Surrogate-model predictions for possibly hypothetical materials (not simulated directly).

formula, method, remark, valence-band offset (GaAs0.75P0.25 minus In0.75Al0.25As0.0625P0.9375) [eV]
"GaAs1−xPx (x = 0.25)/In0.75Al0.25As0.0625P0.9375 heterostructure, (001) orientation, at the in-plane lattice constant of GaAs", ML-HSE06 with spin–orbit coupling, this method failed a lab check, 0.38